Surrogate-model predictions (not simulated directly)

Within ML-DFT-r2SCAN, Hf dissolved in Pt at 400 K is found to have a free energy of segregation to grain boundaries of -0.11 eV.
Within ML-DFT-r2SCAN, Al dissolved in Ta at 550 K is found to have a free energy of segregation to grain boundaries of -0.62 eV.